Estimated by a model fitted to DFT

surrogate r²SCAN+rVV10 run on Pm-3m LaCd(110) on R-3m MoB2(01-12) finished: work of separation W_sep = 2.7 J m⁻²
surrogate r²SCAN+rVV10 run on Pm-3m CsPbF3(100) with an I4/mcm Nb5Si3(110) overlayer (remark: this method failed a lab check: work of separation) finished: work of separation W_sep = 1.7 J m⁻²
surrogate r²SCAN+rVV10 run on P6/mmm ZrB2(11-20) with a R-3m PdCoO2(0001) overlayer finished: work of separation W_sep = 5.3 J m⁻²
surrogate r²SCAN+rVV10 run on Ima2 Ba2In2O5(100) with a P6_3cm GdInO3(10-10) overlayer finished: work of separation W_sep = 2.2 J m⁻²
surrogate r²SCAN+rVV10 run on Cmcm SnSe(111) with a Fm-3m Pt(111) overlayer (remark: this method failed a lab check: work of separation) finished: work of separation W_sep = 1.9 J m⁻²
surrogate r²SCAN+rVV10 run on Fm-3m TbAs(100) with a Cmcm ScGe(001) overlayer finished: work of separation W_sep = 1.2 J m⁻²
surrogate r²SCAN+rVV10 run on P31c Ge3N4(10-10) with an Im-3m Ta(100) overlayer (remark: this method failed a lab check: work of separation) finished: work of separation W_sep = 4.4 J m⁻²
surrogate r²SCAN+rVV10 run on Pm-3m Ti3AlC(111) on P4/nmm TaMoN(001) finished: work of separation W_sep = 2.9 J m⁻²
surrogate r²SCAN+rVV10 run on C2/m TaSb2(10-1) with a Pm-3m SrHg(111) overlayer finished: work of separation W_sep = 1.6 J m⁻²
surrogate r²SCAN+rVV10 run on P42/mnm TiO2(110) on P-4m2 HgCdTe2(112) [zincblende (110)] finished: work of separation W_sep = 0.5 J m⁻²
surrogate r²SCAN+rVV10 run on Pm-3m LaZn(110) with a Pm-3m PdCu3(100) overlayer finished: work of separation W_sep = 3 J m⁻²
surrogate r²SCAN+rVV10 run on P-3m1 CaI2(0001) with a R-3m RbLuO2(10-14) overlayer finished: work of separation W_sep = 0.2 J m⁻²
surrogate r²SCAN+rVV10 run on Fm-3m KCl(100) with a Fm-3m Ca(100) overlayer (remark: this method failed a lab check: work of separation) finished: work of separation W_sep = 0.2 J m⁻²
surrogate r²SCAN+rVV10 run on R-3m Bi2Te2Se(0001) with a P6_3/mmc Hf(0001) overlayer (remark: this method failed a lab check: work of separation) finished: work of separation W_sep = 2 J m⁻²
surrogate r²SCAN+rVV10 run on Fm-3m ZrO2(110) with an Im-3m Fe(110) overlayer (remark: this method failed a lab check: work of separation) finished: work of separation W_sep = 1.8 J m⁻²
surrogate r²SCAN+rVV10 run on P4_2/mnm MgF2(100) with a C2/m In2Ge2O7(111) overlayer finished: work of separation W_sep = 1.4 J m⁻²
surrogate r²SCAN+rVV10 run on Pm-3m TiRu(100) with a Pm-3m LaMg(110) overlayer finished: work of separation W_sep = 3.7 J m⁻²
surrogate r²SCAN+rVV10 run on P-3m1 CaMg2Sb2(0001) with a Pnma TlAgTe(100) overlayer finished: work of separation W_sep = 0.7 J m⁻²
surrogate r²SCAN+rVV10 run on C2/c Pd5B2(100) with a C2/m TaSb2(20-1) overlayer finished: work of separation W_sep = 2.4 J m⁻²
surrogate r²SCAN+rVV10 run on Fm-3m MgSe(100) with a Fm-3m CaS(100) overlayer finished: work of separation W_sep = 1.1 J m⁻²
surrogate r²SCAN+rVV10 run on R3m GeTe(11-20) with a P4_2/mnm ZnF2(101) overlayer finished: work of separation W_sep = 0.4 J m⁻²
surrogate r²SCAN+rVV10 run on P6_3/mmc Er(10-10) with a Fm-3m LaS(100) overlayer finished: work of separation W_sep = 1.3 J m⁻²
surrogate r²SCAN+rVV10 run on F-43m ZnTe(100) with an Ibam Na3AgO2(110) overlayer finished: work of separation W_sep = 1 J m⁻²
surrogate r²SCAN+rVV10 run on P6/mmm NdGa2(10-11) with an I4/mmm MoSi2(101) overlayer finished: work of separation W_sep = 2.5 J m⁻²
surrogate r²SCAN+rVV10 run on Fdd2 PdF4(100) with a Fm-3m CaO(100) overlayer finished: work of separation W_sep = 1.9 J m⁻²
surrogate r²SCAN+rVV10 run on P-3m1 Co2AlSi2(11-20) with an Im-3m W(100) overlayer finished: work of separation W_sep = 4.5 J m⁻²
surrogate r²SCAN+rVV10 run on P63/mmc Dy(10-10) on Fm-3m SrO(100) (remark: this method failed a lab check: work of separation) finished: work of separation W_sep = 1.2 J m⁻²
surrogate r²SCAN+rVV10 run on R-3c GaF3(0001) with an I4/mmm NbPd3(112) overlayer (remark: this method failed a lab check: work of separation) finished: work of separation W_sep = 2 J m⁻²
surrogate r²SCAN+rVV10 run on Cmcm TiSi2(010) with a P4_132 Ta3Al2C(100) overlayer finished: work of separation W_sep = 4.1 J m⁻²
surrogate r²SCAN+rVV10 run on P6/mmm FeSn(20-21) with a P6_3/mmc NiSb(10-10) overlayer finished: work of separation W_sep = 1.6 J m⁻²
surrogate r²SCAN+rVV10 run on Pnma IrGe(011) with a P4_2/mnm IrO2(101) overlayer finished: work of separation W_sep = 1.8 J m⁻²
surrogate r²SCAN+rVV10 run on P-6m2 WN(10-10) on Im-3m Nb(110) finished: work of separation W_sep = 4.1 J m⁻²